{"formula": "MgBe2Ti5CN6", "sg": "R3m", "xc": "ML-r2SCAN meta-GGA", "phonon-limited resistivity at 300 K [μΩ cm]": 30.0}
{"formula": "W2Ir9Pt", "sg": "P4/mmm", "xc": "ML-r2SCAN meta-GGA", "phonon-limited resistivity at 300 K [μΩ cm]": 18.1}